Neural-network predictions for possibly hypothetical materials (not simulated directly):

* BaNd2Zn3Sb2O12 [R-3]: ML-r2SCAN E_form -2.36 eV per atom
* Rb3K3Se4S2 [P-62m]: ML-r²SCAN+rVV10 E_form -1.12 eV per atom
* Cr15Te3S2 [P3m1]: ML-r2SCAN E_form -0.05 eV per atom
* Ti3WN6 [Cmc21]: ML-r2SCAN E_form -1.19 eV per atom
* Bi3O2TeSI [P4nc, tetragonal]: ML-r²SCAN+rVV10 E_form -0.84 eV per atom
* Ba2LuAuO4 [P4/mmm, tetragonal]: ML-r2SCAN E_form -2.71 eV per atom
* Sc3Te4 [Cmmm, orthorhombic]: ML-r2SCAN E_form -1.44 eV per atom
* O′3-type Na3Co2SbO6: ML-r2SCAN E_form -1.66 eV per atom
* BaCa4Y2Zn2 [I4/m, tetragonal]: ML-r2SCAN E_form -0.04 eV per atom
* VW3Cr2 [P4/mmm, tetragonal]: ML-r2SCAN E_form 0.08 eV per atom
* Na3La8Sb6Cl3 [P4/mmm, tetragonal]: ML-r²SCAN+rVV10 E_form -1.53 eV per atom
* Ta4NbGeB2 [I4/mcm]: ML-r2SCAN E_form -0.65 eV per atom
* La2MnIn3Pd3Au9 [Immm, orthorhombic]: ML-r2SCAN E_form -0.54 eV per atom
* Sb3Se [R-3m, rhombohedral]: ML-r²SCAN+rVV10 E_form -0.01 eV per atom
* ScTa2Te2Se2 [P21/c, monoclinic]: ML-r²SCAN+rVV10 E_form -0.96 eV per atom
* BaLaNbO5 [P1, triclinic]: ML-r2SCAN E_form -3.34 eV per atom
* YSc4GaNi2SnPt3 [P1, triclinic]: ML-r2SCAN E_form -0.97 eV per atom
* Y7Fe2S2 [Imm2, orthorhombic]: ML-r2SCAN E_form -0.74 eV per atom
* TiWTc2 [Fm-3m, cubic]: ML-r2SCAN E_form -0.44 eV per atom
* Zr7Co7Pd3Rh16 [Pm, monoclinic]: ML-r2SCAN E_form -0.51 eV per atom
* KZr3Te2 [P4/mmm, tetragonal]: ML-r2SCAN E_form -0.74 eV per atom
* Si2Ni4Se3S9 [P42nm]: ML-r2SCAN E_form -0.45 eV per atom
* Ba8Pd7ZrTe8O48 [P312, trigonal]: ML-r²SCANh E_form -1.63 eV per atom
* W7Al [Im-3m, cubic]: ML-r2SCAN E_form 0.04 eV per atom